formula & functional & remark & energy of formation (E_form) [eV atom⁻¹] \\
\hline
amorphous Mg60Al25Si15 oxide & ML-r2SCAN meta-GGA & a learned potential made the glass & -2.94 \\
non-crystalline Ge–Si–S (32 at.% Ge, 14 at.% Si and 54 at.% S) & ML-r2SCAN+D3 & a learned potential made the glass & -0.33 \\
non-crystalline Ge–Si–Se (37 at.% Ge, 5 at.% Si and 58 at.% Se) & ML-r2SCAN+D3 & a learned potential made the glass & -0.20 \\
non-crystalline germanium tantalum strontium oxide (Ta/(Ge+Ta+Sr) = 0.27, Sr/(Ge+Ta+Sr) = 0.1) & ML-r2SCAN meta-GGA & a learned potential made the glass & -2.46 \\
non-crystalline SiAlScON (26.7 at.% Si, 5.1 at.% Al, 4.8 at.% Sc, 53.9 at.% O and 9.5 at.% N) & ML-r2SCAN meta-GGA & a learned potential made the glass & -2.70 \\
non-crystalline silicon aluminum lanthanum oxide (Al/(Si+Al+La) = 0.1, La/(Si+Al+La) = 0.05) & ML-r2SCAN meta-GGA & a learned potential made the glass & -2.97 \\
amorphous As16Se84 & ML-r2SCAN+D3 & a learned potential made the glass & 0.05 \\
non-crystalline La–Ge–As–Te–Se (14 at.% La, 22 at.% Ge, 16 at.% As, 44 at.% Te and 4 at.% Se) & ML-r2SCAN+D3 & a learned potential made the glass & -0.27 \\
non-crystalline Ga–Sb–Se (17 at.% Ga, 26 at.% Sb and 57 at.% Se) & ML-r2SCAN+D3 & a learned potential made the glass & -0.35 \\
non-crystalline silicon lanthanum aluminum oxide (La/(Si+La+Al) = 0.31, Al/(Si+La+Al) = 0.07) & ML-r2SCAN meta-GGA & a learned potential made the glass & -3.20 \\
non-crystalline SiScLaON (21.4 at.% Si, 8.7 at.% Sc, 6.2 at.% La, 60.5 at.% O and 3.2 at.% N) & ML-r2SCAN meta-GGA & a learned potential made the glass & -3.14 \\
non-crystalline GaSrON (33.6 at.% Ga, 10 at.% Sr, 48.5 at.% O and 7.9 at.% N) & ML-r2SCAN meta-GGA & a learned potential made the glass & -2.20 \\